Rough figures, taken from calculations and perturbed at random

compound, space group, system, method, remark, result
diamond cubic Si, Fd-3m, Pt on Si's site next to Sb on Si's site, approximate HSE06, -, "binding energy (neutral pair from neutral constituents, energy released on pairing) 0.52 eV"
alpha-quartz SiO2, P3221, C on O's site next to P on Si's site, approximate HSE06, C_O–P_Si(-1) is lower with its parts further apart, "binding energy (C_O^{2-} + P_Si^{1+} -> (C_O-P_Si)^{1-}, energy released on pairing) 2.31 eV"
monoclinic Ga2O3, -, V_O-Ca_Ga pair, approximate HSE06, -, "binding energy (EF = Ev + Eg/2, energy released on pairing) 0.91 eV"
Al2O3, "C2/m, No. 12", "S_i migration, θ-phase, charge state -2", approximate HSE06, -, migration barrier Em in the [0 1 0] direction 2.13 eV